# A fitted model's guesses for materials that may not exist

[ML-r²SCAN+rVV10] amorphous Se88B12 oxide (remark: a learned potential made the glass): density = 4.06 g/cm³
[ML-r²SCAN+rVV10] a-Si₀.₇₁Ba₀.₂₉O₀.₉₀₉N₀.₅₃₄ (remark: a learned potential made the glass): density = 3.72 g/cm³
[ML-r²SCAN+rVV10] a-Si₀.₈Ba₀.₂O₀.₄₇₅N₀.₈₈₃ (remark: a learned potential made the glass): density = 3.54 g/cm³
[ML-r2SCAN meta-GGA] Ta₇₅Si₂₅ metallic glass (at.%) (remark: a learned potential made the glass): density = 13.98 g/cm³